A fitted model's guesses (not simulated directly)

Zn2Ni2SbAs3Pd6 (P-6m2, hexagonal) by ML-DFT (r2SCAN) -> imaginary part of the dielectric constant due to interband transitions at 5 eV 7.43
La2Zr2N3 (C2/m, monoclinic) by ML-DFT (r2SCAN) -> intensity reflection coefficient at 633 nm 45.5 %
NiCuPt4 (Pmmm, orthorhombic) by ML-DFT (r2SCAN) -> highest spin moment in any atom-centred sphere 1.00 μB
film of CuZn(110) on CaTiO3(100) (orthorhombic perovskite type) by ML-r2SCAN+rVV10 -> separation between the metal and substrate slabs 2.10 Å
HfRh2Ge2 (I4/mmm), neutral Hf vacancy by ML-DFT (r2SCAN) -> vacancy-induced change in total magnetic moment -0.002 μB
Ce5Al3 (I4/mcm, tetragonal) by ML-DFT (r2SCAN) -> V/N 26.8 A^3/atom
Ra2Ca3Sc3Ag3Se8S3 (Cmcm, orthorhombic) by ML-DFT (r2SCAN) -> electron effective mass me* along the c direction 2.12 mₑ
Nb6Pt3C4 (P-31m, trigonal) by ML-r2SCAN+rVV10 -> net magnetic moment μ 0.000 μB per atom
Cs2FeS2 (Ibam, orthorhombic) by ML-DFT (r2SCAN) -> V/N 31.9 A^3/atom
Ge/Ga0.6875Al0.3125As heterojunction grown on GaAs0.75Sb0.25(001) by ML-HSE06 + spin-orbit coupling -> estimated Eg(Ge) 0.508 eV
La4Ru3C5 (C2/m, monoclinic) by ML-DFT (r2SCAN) -> imaginary part of the dielectric constant due to interband transitions at 1 eV 25.4
LiPd (Cmcm, orthorhombic) by ML-DFT (r2SCAN) -> imaginary part of the dielectric constant due to interband transitions at 0.75 eV 16.3
C15H15FN4O2Se2 (P-1, triclinic) by ML-r2SCAN+rVV10 shifted to the HSE06 gap -> 589 nm refractive index 1.95
NaCa2AcS4 (I4/mmm, tetragonal) by ML-r2SCAN shifted to the HSE06 gap + spin-orbit coupling -> direct optical absorption onset E_onset at 1 μm⁻¹ 3.30 eV
KInBr2 (P4/mmm, tetragonal) by ML-r2SCAN+rVV10 -> n-type DOS effective mass 0.57 mₑ
La5Sb4Br (Immm, orthorhombic) by ML-r2SCAN+rVV10 -> solar absorptance of an opaque sample 65.1 %
Ca2TiAsO6 (P4/mmm, tetragonal) by ML-r2SCAN+U -> visible light transmittance of a 10 nm film 90 %
RbH(100) with a rhombohedral LaAlO3(10-14) overlayer by ML-r2SCAN+rVV10 with HSE06 band edges -> CBO (LaAlO3 − RbH) -0.29 eV
NbZn9In14W13 (Amm2, orthorhombic) by ML-DFT (r2SCAN) -> plasma frequency along the direction where it is highest 3.02 eV
pliniusite (Ca5(VO4)3F), at 300 K by ML-DFT (r2SCAN) -> κL at 100 nm grain size 1.22 W/(m K)
Ca3MnNi7GeO20 (P63), at 300 K by ML-r2SCAN+U -> percentage contribution of four-phonon processes to the scattering of heat-carrying phonons 2.87
Hg2Cd5Zn2O3Se6 (I-4m2, tetragonal) by ML-r2SCAN+rVV10 -> theoretical density 6.78 g/cm3
H67Sc25B5Si3 glass by ML-DFT (r2SCAN) (remark: a learned potential made the glass) -> mean bond length ⟨d⟩ 2.261 Å
Ba2GdEr3Fe4O14 (P1, triclinic) by ML-r2SCAN+U and HSE06 -> IR intensity of the most intense mode 2736 km/mol